ML estimates for possibly hypothetical materials (not simulated directly)

crystal  symmetry  functional  remark  result
Ni3InGa2  P212121  ML-r2SCAN meta-GGA  -  predicted band gap Eg 0.00 eV
Ba2Zr3PbO9  I4/m  ML-HSE06 hybrid DFT  -  predicted band gap Eg 4.25 eV
Mg-Si-Bi-O glass (cation ratio Mg:Si:Bi = 76:16:8)  -  ML-r2SCAN+rVV10  a learned potential made the glass  density 3.68 g/cm³
junction between In0.3125Ga0.6875As and In0.0625Al0.9375As (substrate: GaAs(110))  -  ML-HSE06 with spin–orbit coupling  this method failed a lab check  VBO (In0.3125Ga0.6875As relative to In0.0625Al0.9375As) 0.64 eV
(001) SrMnFeC2 surface  I-4m2  ML-r2SCAN meta-GGA  -  workfunction 2.08 eV
Hf29Al6La2.2O47.7N15.1 glass  -  ML-r2SCAN with HSE06's shift  a learned potential made the glass; this method failed a lab check  predicted Tauc bandgap Eg 3.92 eV
Sr28.1Si16.5O44.4N11.1 glass  -  ML-r2SCAN meta-GGA  a learned potential made the glass  formation energy E_f -2.72 eV atom⁻¹
SrCa2SnTe4  Fmm2  ML-r2SCAN and r2SCAN+rVV10  -  static dielectric constant ε0 29.3